Compound & Functional & Remark & Result \\
\hline
non-crystalline 39.9Ta₂O₅-60.1SiO₂ (mol%) & ML-r²SCAN+rVV10 & a learned potential made the glass & formation energy -2.99 eV atom⁻¹ \\
Ir(001) on Ni2Si(100) (Co2Si structure) & ML-r²SCAN+rVV10 & this method failed a lab check & separation work 4.70 J m-2 \\